## Zn₃CdSe₄ (P4̄m2, No. 115), Li_Cd
ML-r2SCAN+rVV10 with HSE06 band edges results
remark: further charges may be stable
acceptor ionization energy (0/-1): 0.11 eV

## WNi₂Te₄ (I4̄2m, No. 121), N_Te
ML-r2SCAN+rVV10 with HSE06 band edges results
remark: further charges may be stable
acceptor ionization energy (0/-1): 0.36 eV

## Cr₂Ga₂NiMgO₈ (C2, No. 5)
ML-r2SCAN+U results
bulk elastic modulus: 192 GPa

## N₃₄H₄₄ (Cc, No. 9)
ML-r2SCAN+rVV10 results
CBM effective mass: 18.1 m_e

## Sc3RuC4 on AlGaN2(000-1)
ML-r²SCAN results
interfacial energy: 0.05 J/m2

## Pm-3m CoAl(100) on C2/c Nb2O5(100)
ML-r2SCAN+rVV10 with HSE06 band edges results
remark: this method failed a lab check
E_c − E_F at the interface: 0.48 eV

## RhPd₄ (I4/m, No. 87)
ML-r2SCAN, from the Fermi surface results
direction-averaged plasma frequency: 5.87 eV

## Ni₄Dy₃Gd (Pm, No. 6)
ML-r²SCAN results
remark: 4f levels left out
predicted energy band gap: 0.00 eV

## ScCuBaS₃ (Cmcm, No. 63), Zr_Sc
ML-HSE results
remark: further charges may be stable
donor level (+1/0) above E_v: 1.59 eV

## WN(0001)/Bi₂Se₃O₁₀(110) contact
ML-r2SCAN+rVV10 with HSE06 band edges results
remark: this method failed a lab check
E_c − E_F at the interface: 1.83 eV

## amorphous Hf54Zr37Se9 oxide
ML-r2SCAN+rVV10 results
remark: a learned potential made the glass
gravimetric density: 7.57 g/cm³

## Al₀.₉₃₇₅Ga₀.₀₆₂₅P/GaP heterojunction grown on InP(001)
ML-HSE06+SOC results
remark: this method failed a lab check
valence band lineup (Al₀.₉₃₇₅Ga₀.₀₆₂₅P measured from GaP): -0.51 eV

## SnAu₂ (I4/mmm, No. 139)
ML-r²SCAN results
ω_p: 7.74 eV

## Zn₂Si₂SbAs₃ (C2, No. 5), Er_Zn
an ML model of the study of a defect (r2SCAN, against HSE06's band edges) results
remark: further charges may be stable
defect formation energy E_f (E_F at midgap, most favorable chemical potentials): 2.48 eV

## Ga₂O₃ (gallium sesquioxide) (R3̄c, No. 167), C_O
ML-HSE results
remark: further charges may be stable
donor level (+1/0) above E_v: 2.83 eV

## a-La₀.₅Sm₀.₅O₁.₀₉N₀.₂₇ on GaN
ML-r2SCAN with hybrid band edges results
remark: a learned potential made the glass; this method failed a lab check; 4f levels left out
conduction band discontinuity (barrier for electrons): 0.86 eV

## CoSc2O4 (Fd-3m), (110) surface, from the bulk band edges
ML-HSE results
ionisation energy: 5.98 eV

## Pd(100)/monolayer MoSi₂N₄ contact
ML-r2SCAN+rVV10 results
unrelaxed work of adhesion: 0.70 J/m2

## CoGe(100)/t-ZrO₂(101) stack
ML-r2SCAN+rVV10 results
remark: this method failed a lab check
W_sep: 1.21 J/m2

## PuK₂Br₅ (P1̄, No. 2)
ML-HSE results
predicted energy band gap: 3.25 eV

## SrSi7P10 (Pc), interstitial Si
ML-DD-RSH-CAM results
remark: further charges may be stable
donor level (+1/0) above E_v: 1.43 eV

## In₀.₇₅Al₀.₂₅As/In₀.₂₅Al₀.₇₅As₀.₅₆₂₅Sb₀.₄₃₇₅ heterojunction grown on InP(110)
ML-HSE06+SOC results
remark: this method failed a lab check
valence band lineup (In₀.₇₅Al₀.₂₅As measured from In₀.₂₅Al₀.₇₅As₀.₅₆₂₅Sb₀.₄₃₇₅): -0.17 eV

## CdAgBS₃ (Cc, No. 9), (010)-oriented surface
ML-r2SCAN+rVV10 results
surface energy: 0.47 J/m2

## amorphous Ti32Al26Si25La17 oxide
ML-r²SCAN results
remark: a learned potential made the glass
E_form: -3.19 eV per atom

## In₀.₃₇₅Al₀.₁₂₅Ga₀.₅As₀.₉₃₇₅P₀.₀₆₂₅/In₀.₈₁₂₅Al₀.₁₈₇₅As heterojunction grown on GaSb(001)
ML-HSE06+SOC results
remark: this method failed a lab check
conduction band lineup (In₀.₈₁₂₅Al₀.₁₈₇₅As measured from In₀.₃₇₅Al₀.₁₂₅Ga₀.₅As₀.₉₃₇₅P₀.₀₆₂₅): -0.02 eV

## glassy B-P-N (23 at.% P and 23 at.% N, balance B)
ML-r²SCAN results
remark: a learned potential made the glass
E_form: -0.41 eV per atom

## SrP₅ (P2₁, No. 4)
ML-r2SCANh results
ε_s: 13.2

## Fd-3m TiW(111) [bcc (111)] on Pca21 ZrO2(110), fit 3
ML-r2SCAN+rVV10 results
remark: this method failed a lab check
W_sep: 2.75 J/m2

## NbTiAlO₆ (P6₃, No. 173)
ML-r²SCAN results
ε_inf: 5.30

## Ta₉Mg₂C₁₀ (R3̄, No. 148)
ML-r²SCAN results
predicted energy band gap: 0.00 eV

## interface between CoAl(110) and Hf-ended SrHfO₃(101)
ML-r2SCAN+rVV10 with HSE06 band edges results
E_c − E_F at the interface: 2.63 eV

## amorphous Zn77S12Ba11 oxide
ML-r²SCAN results
remark: a learned potential made the glass
low-frequency dielectric constant: 11.8